{"formula": "Os3Ir(011)", "sg": "Pmmn", "xc": "ML-DFT-r2SCAN", "workfunction [eV]": 5.1}
{"formula": "BaMgSn", "sg": "Pnma", "xc": "ML-DFT-r2SCAN", "directionally averaged lattice thermal conductivity κl at 300 K for a monoisotopic composition (Peierls–Boltzmann equation, r2SCAN) [W m⁻¹ K⁻¹]": 2.2}
{"formula": "BaYMnO4", "sg": "Pnma", "case": "neutral O vacancy, O-rich", "xc": "ML-r2SCAN+U", "formation enthalpy [eV]": 4.2}
{"formula": "Pb0.5Ca0.5HfO3–PbZrO3 heterointerface, pseudomorphic on KNbO3(001)", "xc": "an ML model of a dielectric-dependent hybrid + spin-orbit coupling", "remark": "this method failed a lab check", "band offset CBM(PbZrO3) − CBM(Ca0.5Pb0.5HfO3) [eV]": -1.5}
{"formula": "largely disordered TiZn/a-ZrO2 gate stack", "xc": "ML-DFT-r2SCAN", "remark": "a learned potential made the glass", "work of adhesion Wad for rigid separation [J/m2]": 3.6}
{"formula": "Sr6Li4V4ZnPb2O21", "sg": "P-1", "xc": "ML-DFT-r2SCAN", "electronic contribution to the dielectric constant": 3.8}
{"formula": "andalusite-type Al2GeO5", "case": "for T = 300 K", "xc": "ML-DFT-r2SCAN", "isotopically pure lattice thermal conductivity [W m⁻¹ K⁻¹]": 8}
{"formula": "Si2Bi2Ir3Pd6Pt", "sg": "C2/m", "case": "(10-1) surface", "xc": "an ML model of the study of adsorption in HSE06 (starting from r2SCAN's structures)", "hybrid-DFT (HSE06) adsorption energy for *H [eV]": -0.7}
{"formula": "amorphous (SiO2)0.57(SnO2)0.38(GeO2)0.05", "xc": "ML-DFT-r2SCAN", "remark": "a learned potential made the glass", "static dielectric constant": 6.9}
{"formula": "Sr(111) on AlF3(10−10) (rhombohedral trifluoride structure)", "xc": "ML-r2SCAN+rVV10 with HSE06 band edges", "n-type barrier height [eV]": 2.2}
{"formula": "PtGe2 on a Si(111) substrate", "xc": "ML-r2SCAN with HSE06 band edges", "remark": "this method failed a lab check", "n-type barrier height [eV]": 0.7}
{"formula": "Li2ThP2", "sg": "P-3m1", "xc": "ML-r2SCAN and r2SCAN+rVV10", "electronic contribution to the dielectric constant": 9}
{"formula": "Cu2ZnGeS4", "sg": "Pmn21", "case": "Li on Zn's site", "xc": "ML-r2SCAN with HSE06 band edges", "remark": "further charges may be stable", "transition level ε(−1/0) measured from the VBM [eV]": 0.1}
{"formula": "amorphous Ga29Te30S41 (at.%)", "xc": "an ML model of a learned potential", "mass density (ρ) [g cm⁻³]": 4.3}
{"formula": "BeInAsS", "sg": "R3m", "xc": "ML-r2SCAN+rVV10", "compression modulus [GPa]": 69}
{"formula": "CdB4O7(100)", "sg": "Pmn2_1", "case": "from the bulk band edges", "xc": "ML-DFT-r2SCAN", "valence band maximum below the vacuum level [eV]": 6.8}
{"formula": "Co2AsP3O8", "sg": "Cmm2", "case": "Co_i defect, Δμ at the growth limit of lowest defect ΔHf", "xc": "ML-r2SCAN+rVV10 with HSE06 band edges", "remark": "further charges may be stable", "formation energy with the Fermi level at midgap [eV]": 2.8}
{"formula": "Zr2As2Te", "sg": "Immm", "xc": "ML-r2SCAN+rVV10", "ħω_p [eV]": 2.6}
{"formula": "Rh2GeS5", "sg": "C2/c", "case": "S on Rh's site", "xc": "ML-DFT-HSE06", "remark": "further charges may be stable", "transition level ε(−1/0) measured from the VBM [eV]": 0.9}
{"formula": "AgCuZnSnTe4", "sg": "I-4", "case": "Sr_Ag defect", "xc": "ML-DFT-HSE06", "remark": "further charges may be stable", "transition level ε(0/+1) measured from the VBM [eV]": 0.4}
{"formula": "amorphous SiO2–HfO2 dielectric stack incorporating a layer of Ba–Sn–O with cation fractions of 75% Ba and 25% Sn", "xc": "ML-DFT-r2SCAN", "remark": "a learned potential made the glass; this method failed a lab check; the HfO2 is largely crystalline", "change in threshold voltage [V]": -1.10}
{"formula": "Cu3Au(100) [Pm-3m]/MoTe2(0001) [P6_3/mmc] interface", "xc": "ML-r2SCAN+rVV10", "remark": "this method failed a lab check", "work of separation [J/m2]": 1.1}
{"formula": "Ti8Ga4SiAg2C4(11-24)", "sg": "P-6m2", "xc": "ML-BEEF-vdW, on RPBE's structures", "BEEF-vdW-computed energy of adsorption for HCOO [eV]": -2.9}
{"formula": "amorphous SiO2/HfO2 with an oxide layer of 50% Eu and 50% Ti", "xc": "ML-DFT-r2SCAN", "remark": "a learned potential made the glass; this method failed a lab check; the HfO2 is largely crystalline", "change in threshold voltage [V]": -0.22}